| Formula | Symmetry | System | Functional | Formation energy of a close antisite pair [eV] |
|---|---|---|---|---|
| Li2BiSbSe4 | Imma, No. 74 | single Bi ↔ Li site swap, charge: 0 | ML-r²SCAN+rVV10 | 0.3 |
| CaPdRh | P-62m, No. 189 | single Rh ↔ Pd site swap, charge: 0 | ML-r2SCAN | 0.1 |
| Al3BC3 | P42/mnm | Al and B on each other's sites, charge: 0 | ML-r2SCAN | 3.4 |
| Ga4Bi3As | R3m, No. 160 | single As ↔ Bi site swap, charge: 0 | ML-r²SCAN+rVV10 | -0.3 |
| BaZnSn | P63mc, No. 186 | single Sn ↔ Zn site swap, charge: 0 | ML-r2SCAN | 0.8 |
| Tm2Ir3Ga9 | Cmcm, No. 63 | single Ga ↔ Ir site swap, charge: 0 | ML-r2SCAN | 1.7 |
| Ca5Ru3O12 | P-62m, No. 189 | single Ca ↔ Ru site swap, charge: 0 | ML-r2SCAN | 2.9 |
| ScNiPb3 | Cmmm, No. 65 | single Pb ↔ Ni site swap, charge: 0 | ML-r2SCAN | 1.9 |
| Co3NiN | Pm-3m, No. 221 | single Co ↔ N site swap, charge: 0 | ML-r2SCAN | 5.3 |
| Ca6HfO8 | Fm-3m, No. 225 | single Hf ↔ Ca site swap, charge: 0 | ML-r2SCAN | 1.8 |
| CsZn2InSe4 | I-42m, No. 121 | single Cs ↔ Zn site swap, charge: 0 | ML-r2SCAN | 2.8 |
| TiCoP | Pnma, No. 62 | single Co ↔ Ti site swap, charge: 0 | ML-r2SCAN | 3.6 |
| C10H8N4 | I-42m, No. 121 | single H ↔ C site swap, charge: 0 | ML-r²SCAN+rVV10 | 0.9 |
| Ag2PaBr6 | P42/mnm, No. 136 | single Ag ↔ Pa site swap, charge: 0 | ML-r²SCAN+rVV10 | 2.0 |
| Zr4InGe7 | Pmm2, No. 25 | single In ↔ Ge site swap, charge: 0 | ML-r2SCAN | 0.6 |
| Al2SbAs | P-4m2 | As and Sb on each other's sites, charge: 0 | ML-r²SCAN+rVV10 | -0.2 |
| As2FeS4 | R-3m, No. 166 | single As ↔ Fe site swap, charge: 0 | ML-r²SCAN+rVV10 | 0.7 |
| Ni3Ir | P4/mmm, No. 123 | single Ir ↔ Ni site swap, charge: 0 | ML-r2SCAN | 0.1 |
| Sr5Ti2N6 | P-1, No. 2 | single Sr ↔ Ti site swap, charge: 0 | ML-r2SCAN | 3.0 |
| Th8Co3Sn3Te10Ir | P1, No. 1 | single Co ↔ Ir site swap, charge: 0 | ML-r²SCAN+rVV10 | 0.0 |
| Ca2Ce2H | P4/mmm, No. 123 | single Ca ↔ Ce site swap, charge: 0 | ML-r²SCAN+rVV10 | 0.2 |
| UO2(SO4) | P-1 | U and S on each other's sites, charge: 0 | ML-r2SCAN | 4.0 |
| AlGeSe | P63mc, No. 186 | single Al ↔ Ge site swap, charge: 0 | ML-r²SCAN+rVV10 | 1.5 |
| TiReSi | P-62m, No. 189 | single Ti ↔ Re site swap, charge: 0 | ML-r2SCAN | 2.1 |